Wherever a method is named below, the value is a machine-learned estimate of what it would give, not a calculation or measurement. Some random noise has been added.

For a system consisting of the defect in Si (Fd-3m) made by adding Sc at an interstitial site to a monovacancy with one Mg substituted in its first shell, the estimated HSE06 interstitial binding energy (relative to the existing neutral cluster and a distant neutral interstitial, positive if bound) is about 3.2 eV.
Our estimated HSE06 estimate of the capture energy (drop in energy on adding one neutral interstitial to the neutral cluster) for the complex formed when interstitial O joins the C3V complex in silicon is 1.75 eV.
Q: What is the estimated HSE06 binding energy (separated minus paired, all defects neutral) for an extra Hf atom between lattice sites directly beside a single H interstitial in GaSb (F-43m)? A: 1.7 eV.
The estimated r2SCAN+rVV10 prediction for the relaxed separation work (lower of the values for leaving the impurity on the film or on the substrate) of a layer of Cr(110) on a substrate of rock salt-type TaC(110) with 2.4e14 O atoms per square centimetre sandwiched between them (remark: this method has passed no lab check, and failed one on pairs that react) is 4.0 J/m².
The table lists the estimated HSE06 pairwise binding energy for a complex of the Au_i defect and Y on the Si sublattice at nearest-neighbour separation in Si (Fd-3m) (remark: all defects neutral) as 2.40 eV.
